These calculated values have been blurred a little, so none is exact

We ran approximate HSE06 on the ($\mathrm{Li_{i}}$–$\mathrm{Mg_{Hf}}$) defect complex in monoclinic hafnia (#14) (remark: the host may rearrange around Mg_Hf–Li_i(+1)) and found that its transition level (+/-) above E$_{v}$ is 0.97 eV.